This document contains no calculations or measurements, only machine-learned estimates of what each named method would give. Some random noise has been added.

According to ML-estimated HSE06, the cumulative binding energy for a vacancy decorated with two Si and two Sn on adjacent substitutional sites in Ge (remark: all defects neutral) equals 1.3 eV.
We report the ML-estimated HSE06 pairing energy (isolated neutral defects minus neutral pair, positive if bound) for Au at a site normally held by Ge adjacent to Al occupying one Si site in SiGe (F-43m) as 0.29 eV.
Next is Si with the Re_Si substitutional defect sitting right next to Be substituting for Si (remark: all defects neutral), where ML-estimated HSE06 puts the pair binding energy at 0.74 eV.
Density functional theory with ML-estimated HSE06 puts the pair binding strength (energy by which the neutral pair lies below its separate neutral constituents) for a defect pair in silicon with Co at an interstitial site next to the Re-on-Si substitution at about 1.5 eV.
When the 1NN complex of Ca occupying one Ge site with Cr at an interstitial site in SiGe, ordered as zinc blende (the real alloy is random) is treated with ML-estimated HSE06, the pair binding strength (energy by which the neutral pair lies below its separate neutral constituents) is 2.39 eV.
We report the ML-estimated HSE06 sequential binding energy (energy with which the preformed neutral cluster holds one further neutral interstitial) for Si (Fd-3m) containing interstitial Zn attached to the dopant-decorated vacancy Sn4V as 2.1 eV.
The predicted total cluster binding energy for a complex of one vacancy and one B and one Al on adjoining lattice sites in Ge (remark: all defects neutral), using ML-estimated HSE06, is 0.86 eV.
We report the ML-estimated HSE06 vacancy-dopant cluster binding energy (amount by which the neutral cluster lies below all its isolated neutral parts) for a dopant-vacancy complex of composition NSnV in Ge as 2.6 eV.
The table lists the ML-estimated HSE06 association energy (energy released on pairing, with all species neutral) for Ag at an interstitial site next to Pt at a site normally held by Si in Si (Fd-3m) as 1.8 eV.
The ML-estimated HSE06 result for the interstitial detachment energy (cost of moving the added interstitial far from the cluster, all species neutral) of the Pd_i defect added to a vacancy decorated with three P on adjacent substitutional sites in germanium is about 3.27 eV.
In the ML-estimated HSE06 description of a vacancy left by a missing Ge atom paired with the Ti_Ge substitutional defect at nearest-neighbour distance in Ge (Fd-3m), the defect-pair binding energy (all species neutral, positive for attraction) is about 1.89 eV.
